ML-DFT (r2SCAN) gives Zr₄Mn₃Sn [No. 123] an average imaginary part of the interband relative permittivity (800–2500 nm) of 39.0.

ML-DFT (r2SCAN) predicts that Zr₂Ga₅Cu₅Au₁₀ [No. 12] has a resistivity × MFP, worst axis of 23.8 ×10⁻¹⁶ Ω m².

ML-r2SCAN+rVV10 shifted to the HSE06 gap gives CsRbCu2Cl12 [R32] a refractive index perpendicular to the c axis at 589 nm of 2.25.

ML-r2SCAN and HSE06 gives Mn₂GaCo₄Se₉ [No. 2] a birefringence Δn of 0.148.